Approximate values from a learned model:

Gd6TeO12 in R-3, Cl on O's site | ML-r2SCAN with HSE06 band edges (remark: further charges may be stable) | transition level above valence band (+1/0): 3.3 eV
orthorhombic scandium phosphate (ScPO$_4$) in Cmcm, No. 63, H interstitial defect ($\mathrm{H_{i}}$) | ML-hybrid DFT (HSE06) (remark: further charges may be stable) | transition level above valence band (+1/0): 4.6 eV